Output of a DFT surrogate for materials that may not exist:

We ran ML-DFT (r2SCAN) on amorphous Ni60Hf19Ca13Si8 oxide (remark: a learned potential made the glass) and found that its zero-frequency dielectric constant is 13.2.